Machine-learning estimates, not calculations

When tetragonal CoPt(001) deposited on rhombohedral Bi(0001) is calculated with surrogate r2SCAN+rVV10, the separation work is 2.16 J/m^2.